Estimates for ideal, clean interfaces

## P21/m HfSe3(10-1) on P63/mmc SrIn2P2(0001)
ML-predicted r2SCAN+rVV10 results
work of separation: 1.3 J/m²